Surrogate-model predictions

formula & symmetry & case & theory & remark & result \\
\hline
bixbyite In2O3 & - & F_i defect with Ca on the In sublattice as its nearest neighbour & ML-predicted HSE06 & - & complex binding energy with E_F at mid-gap 0.24 eV \\
CdTe & F-43m & vacancy-mediated F_Te (V_Te partner) in charge state +1, zinc-blende & surrogate r2SCAN & - & activation energy for migration 1.54 eV \\
cubic BAs & F-43m & substitutional Ge on the B sublattice next to interstitial H & surrogate HSE06 & shallow levels aren't counted & ε(+1/0) − E_V 0.29 eV \\
monoclinic ZrO2 & - & B_Zr-Mg_Zr complex & ML-estimated HSE06 & shallow levels aren't counted & thermodynamic -1/-3 level above the valence band 1.91 eV \\
rutile TiO2 & - & nearest-neighbor pair of a H interstitial and Te in place of one O atom & ML-HSE06 & shallow levels aren't counted & transition level above valence band (+7/+5) 0.78 eV \\
rhombohedral LaAlO3 & - & complex of a Mg_Al substitution and Sc substituting for La & ML-HSE06 & - & association energy for Mg_Al(0) + Sc_La(0) → Mg_Al–Sc_La(0) 0.38 eV \\
zinc-blende GaP & F-43m & Be-on-Ga substitution with N at a site normally held by P as its nearest neighbour & ML-estimated HSE06 & - & neutral complex dissociation energy 0.06 eV \\
CaF2 & - & mobile interstitial Pt carrying total charge +2, fluorite-type & surrogate r2SCAN & - & rate-limiting migration barrier 2.09 eV \\
monoclinic HfO2 & - & single Si atom replacing Hf adjacent to the Fe_Hf substitutional defect & ML-predicted HSE06 & - & energy lowering upon pairing, Fe_Hf(+1) + Si_Hf(+1) + h⁺ → Fe_Hf–Si_Hf(+3) 0.13 eV \\
α-quartz SiO2 & P3221 & substitutional Ca on the Si sublattice next to a Cu atom at an interstitial site & surrogate HSE06 & - & binding energy with pair and constituents neutral 6.89 eV \\
Si2N2O & - & Mn in interstitial configuration in the +3 charge state, orthorhombic & ML-estimated r2SCAN & - & activation energy for migration 0.56 eV \\
α-SnO & P4/nmm & I replacing an O atom paired with substitutional W on the Sn sublattice & ML-predicted HSE06 & - & binding energy with pair and constituents neutral 0.25 eV \\
HfSiO4 & I41/amd & diffusing Au interstitials carrying total charge +3, zircon-type & ML-estimated r2SCAN & - & rate-limiting migration barrier 0.91 eV \\
ZB InP & - & 1NN complex of the B-on-In substitution with the V_In defect & surrogate HSE06 & shallow levels aren't counted & 0/-1 ionization level above the VBM 0.58 eV \\
β-Si3N4 & P63/m & Sn on Si's site next to a vacancy of N & estimated HSE06 & - & defect-pair binding energy for Sn_Si(0) + v_N(-1) → Sn_Si–v_N(-1) 2.24 eV \\
YOF & R-3m & Fe migration by the interstitial mechanism, rhombohedral, charge +3 & surrogate HSE06 & - & migration barrier 2.17 eV \\
SiGe & - & S in interstitial configuration [+1], ordered zinc-blende & ML-estimated HSE06 & - & rate-limiting migration barrier 1.38 eV \\
In0.5Ga0.5As, with In and Ga in alternate (001) planes (the real alloy is mostly random) & - & calcium in place of one gallium atom next to substitutional tellurium on the arsenic sublattice & ML-estimated HSE06 & - & binding energy (positive if they attract) (Fermi level at mid-gap) 0.39 eV \\
hcp Co & - & Si_Co-V_Co pair & ML-r2SCAN & - & hopping barrier for long-range diffusion 0.8 eV \\
TaN & - & Pt(N) diffusing via V(N), WC-type & estimated r2SCAN & - & hopping barrier for long-range diffusion 4.99 eV \\
cubic Y2O3 & - & As on Y's site next to Se on O's site & ML-predicted HSE06 & - & defect-pair binding energy for As_Y(-4) + Se_O(0) → As_Y–Se_O(-4) 1.37 eV \\
Al2O3 & R-3c & W migration by the interstitial mechanism, corundum, charge 0 & estimated r2SCAN & - & migration barrier 2.58 eV \\
β-Ga2O3 & - & Mg_Ga substitution beside a Cd_Ga substitution & surrogate HSE06 & - & neutral-state association energy 0.41 eV \\
4H-SiC & - & extra, interstitial manganese atom beside a hydrogen atom at an interstitial site & ML-HSE06 & shallow levels aren't counted & (0/-1) level measured from the valence band maximum 3 eV \\
ZnSe & F-43m & migration of interstitial Mn, zinc-blende, charge +1 & estimated HSE06 & - & migration barrier 0.52 eV \\
cubic Sc2O3 & Ia-3 & nearest-neighbour configuration of Al at a site normally held by Sc and one Be atom in place of a host Sc atom & ML-predicted HSE06 & - & charge-conserving binding energy for Al_Sc(0) + Be_Sc(-1) → Al_Sc–Be_Sc(-1) 0.24 eV \\
Hf0.5Zr0.5O2 in hafnia's polar orthorhombic form, with Hf and Zr in alternate (001) planes & - & P on Hf's site next to Y on Hf's site & ML-predicted HSE06 & - & binding energy associated with P_Hf(-3) + Y_Hf(-1) → P_Hf–Y_Hf(-4) -0.16 eV \\
diamond & - & boron substituting for carbon next to silicon on the carbon site & ML-predicted HSE06 & - & binding energy (positive if they attract) (between neutral defects) 0.29 eV \\
antiferrodistortive SrTiO3 & - & zinc on the strontium site next to a titanium atom at an interstitial site & estimated HSE06 & shallow levels aren't counted & +2/+1 level, VBM-referenced 3.24 eV \\
2H-MoS2 & - & nearest-neighbour configuration of the Cr interstitial and an interstitial K atom & ML-estimated HSE06 & shallow levels aren't counted & position of the +3/+2 level above the VBM 0.41 eV \\
tetragonal rutile SnO2 & - & aluminum on the tin site next to sodium on the tin site & surrogate HSE06 & - & defect-pair binding energy for Al_Sn(0) + Na_Sn(+1) → Al_Sn–Na_Sn(+1) 1.31 eV \\
zircon-type ZrSiO4 & - & defect pair of Zr-site Fe and a vanadium interstitial & ML-HSE06 & shallow levels aren't counted & (-/2-) double acceptor level above the valence band 5.9 eV \\